Machine-learning estimates, not calculations

## MgF2 (101) [P4_2/mnm] covered by XeF2 (101) [I4/mmm]
ML-r²SCAN+rVV10 results
work per unit area to separate the interface into two free surfaces: 0.53 J/m2

## R-3m Pt3Te4(0001) on I4/mmm Pr2O2Te(101)
ML-r²SCAN+rVV10 results
remark: this method failed a lab check: work of separation
work per unit area to separate the interface into two free surfaces: 0.57 J/m2

## Nb(110) on BaWO4(101) (scheelite structure)
ML-r²SCAN+rVV10 results
remark: this method failed a lab check: a work of adhesion's change between two substrates
reversible work per unit area to separate the interface into two free surfaces: 0.81 J/m2

## Ni3P (110) [I-4] covered by NdMg2 (110) [Fd-3m]
ML-r²SCAN+rVV10 results
work per unit area to separate the interface into two free surfaces: 2.71 J/m2

## V6Si5 (011) [Ibam] covered by PtSi (101) [Pnma]
ML-r²SCAN+rVV10 results
work per unit area to separate the interface into two free surfaces: 3.33 J/m2

## CaMg2N2 (10-11) [P-3m1] covered by CdSe (10-10) [P6_3mc]
ML-r²SCAN+rVV10 results
work per unit area to separate the interface into two free surfaces: 0.64 J/m2

## Sr2Si (001) [Pnma] covered by MoSi2 (101) [I4/mmm]
ML-r²SCAN+rVV10 results
remark: this method failed a lab check: work of separation
work per unit area to separate the interface into two free surfaces: 1.89 J/m2

## NbRuSb (110) [F-43m] covered by LuNiSb (110) [F-43m]
ML-r²SCAN+rVV10 results
work per unit area to separate the interface into two free surfaces: 3.71 J/m2

## TiGe2 (010) [Fddd] covered by Tl (0001) [P6_3/mmc]
ML-r²SCAN+rVV10 results
work per unit area to separate the interface into two free surfaces: 1.07 J/m2

## CoGa (110) [Pm-3m] covered by Ti4O5 (100) [I4/m]
ML-r²SCAN+rVV10 results
work per unit area to separate the interface into two free surfaces: 2.7 J/m2

## Fm-3m Co2FeAl(110) on Pm-3m PbTiO3(100)
ML-r²SCAN+rVV10 results
remark: this method failed a lab check: work of separation
work per unit area to separate the interface into two free surfaces: 1.63 J/m2

## MnIr (110) [P4/mmm] covered by Fe3O4 (100) [Fd-3m]
ML-r²SCAN+rVV10 results
work per unit area to separate the interface into two free surfaces: 2.72 J/m2

## Im-3m W(110) on Pbam Bi2Al4O9(100)
ML-r²SCAN+rVV10 results
remark: this method failed a lab check: work of separation
work per unit area to separate the interface into two free surfaces: 0.47 J/m2

## Ta (110) on rock salt-type LiF (110)
ML-r²SCAN+rVV10 results
remark: this method failed a lab check: a work of adhesion's change between two substrates
reversible work per unit area to separate the interface into two free surfaces: 0.76 J/m2

## Co2B (211) [I4/mcm] covered by In (101) [I4/mmm]
ML-r²SCAN+rVV10 results
work per unit area to separate the interface into two free surfaces: 2.41 J/m2

## TiSi (110) [Pnma] covered by Mo2N (101) [I4_1/amd]
ML-r²SCAN+rVV10 results
work per unit area to separate the interface into two free surfaces: 4.41 J/m2

## CaI2 (0001) [P-3m1] covered by Sn2S3 (001) [Pnma]
ML-r²SCAN+rVV10 results
work per unit area to separate the interface into two free surfaces: 0.17 J/m2

## CaCrO4 (110) [I4_1/amd] covered by Hf (10-11) [P6_3/mmc]
ML-r²SCAN+rVV10 results
remark: this method failed a lab check: work of separation
work per unit area to separate the interface into two free surfaces: 3.66 J/m2

## RbLaS2 (10-14) [R-3m] covered by WN (0001) [P-6m2]
ML-r²SCAN+rVV10 results
remark: this method failed a lab check: work of separation
work per unit area to separate the interface into two free surfaces: 1.56 J/m2

## Pnnm Pd2B(010) on P42/mnm TiO2(101)
ML-r²SCAN+rVV10 results
remark: this method failed a lab check: work of separation
work per unit area to separate the interface into two free surfaces: 1.23 J/m2

## P4132 Ta3Al2C(110) on Pnma P2O5(100)
ML-r²SCAN+rVV10 results
remark: this method failed a lab check: work of separation
work per unit area to separate the interface into two free surfaces: 0.89 J/m2

## Ag (100) [Fm-3m] covered by Mo3B2 (201) [P4/mbm]
ML-r²SCAN+rVV10 results
work per unit area to separate the interface into two free surfaces: 2.53 J/m2

## Au (100) [Fm-3m] covered by ScAl3 (110) [Pm-3m]
ML-r²SCAN+rVV10 results
work per unit area to separate the interface into two free surfaces: 3.32 J/m2

## P4/nmm Ta2Se(001) on I23 Bi12SiO20(100)
ML-r²SCAN+rVV10 results
remark: this method failed a lab check: work of separation
work per unit area to separate the interface into two free surfaces: 0.42 J/m2